Provenance: each value below was estimated by a machine-learned model emulating the named method, and none was calculated or measured. Some random noise has been added.

With the estimated HSE06 functional, the interstitial-to-cluster binding energy for Si containing interstitial N attached to a vacancy decorated with one B on adjacent substitutional sites (remark: all defects neutral) works out to about 4.4 eV.
Density functional theory with estimated HSE06 puts the pairwise binding energy for the first-neighbour pair formed by Li on the Si sublattice and a single Ag atom replacing Si in SiGe (F-43m) (remark: all defects neutral) at 0.6 eV.
The estimated HSE06 result for the defect-pair binding energy (all species neutral, positive for attraction) of a defect pair in silicon with the Sc_i defect next to one Pd atom in an interstitial position is 1.6 eV.
The binding energy (separated minus paired, all defects neutral) that estimated HSE06 assigns to one Ni atom in an interstitial position and substitutional Cu on the Si site in adjacent positions in the SiGe (F-43m) lattice is about 1.5 eV.
For Sb substituting for Ge and a single Ag interstitial in adjacent positions in the Ge lattice, the binding energy (neutral pair relative to its separate neutral parts, positive if bound) at the estimated HSE06 level of theory is about 0.24 eV.
With the estimated HSE06 functional, the interstitial trapping energy for the complex formed when the Cu interstitial joins a vacant site bordered by one Mg in substitutional positions in germanium (remark: all defects neutral) works out to 2.4 eV.
Here the neutral-pair binding energy for a single Cd atom replacing Si adjacent to one Cu atom in an interstitial position in SiGe is given by estimated HSE06 as 1.73 eV.
Going by estimated HSE06, the pair binding strength (energy by which the neutral pair lies below its separate neutral constituents) for a defect pair in SiGe (F-43m) with a single Cr interstitial next to the V_Ge defect should be 2.73 eV.
Within estimated HSE06, the association energy (energy released on pairing, with all species neutral) for one Hf atom in place of a host Si atom adjacent to an extra Li atom between lattice sites in SiGe (F-43m) comes to 0.6 eV.
The interstitial detachment energy (cost of moving the added interstitial far from the cluster, all species neutral) obtained with estimated HSE06 for a monovacancy with four Sn substituted in its first shell in germanium with the O_i defect attached is 1.5 eV.
Going by estimated HSE06, the defect-pair binding energy for a single P atom replacing Si adjacent to a single Ti interstitial in silicon (remark: all defects neutral) should be 0.92 eV.
[estimated HSE06] The stepwise interstitial binding energy for the defect in germanium made by adding one Ru atom in an interstitial position to a dopant-vacancy complex of composition Si3V (remark: all defects neutral) is 4.6 eV.
Estimated HSE06 predicts the binding energy (energy released when two neutral defects form a neutral pair) for the nearest-neighbour pair of S at an interstitial site and Ta on the Si sublattice in SiGe, ordered as zinc blende (the real alloy is random) to be about 2.0 eV.
Based on estimated HSE06, the defect binding energy (pair and separate parts all uncharged, positive means bound) for a single vanadium atom replacing Si and the Co_Si substitutional defect on neighbouring sites in Si is estimated at 2.86 eV.
[estimated HSE06] The pairwise binding energy for interstitial Mo and the Hf interstitial in adjacent positions in the Si lattice (remark: all defects neutral) is 1.3 eV.
Question: For the nearest-neighbour configuration of Ta on the Si sublattice and one Ta atom in an interstitial position in silicon (remark: all defects neutral), what is the defect-defect binding energy in estimated HSE06? Answer: 1.9 eV.
According to estimated HSE06, the binding energy (neutral pair relative to its separate neutral parts, positive if bound) for one Ni atom in an interstitial position immediately neighbouring an interstitial Zr atom in SiGe equals about 1.04 eV.
The predicted interstitial detachment energy (cost of moving the added interstitial far from the cluster, all species neutral) for one Zn atom in an interstitial position added to a vacancy decorated with three Zn on adjacent substitutional sites in silicon, using estimated HSE06, is 3.0 eV.
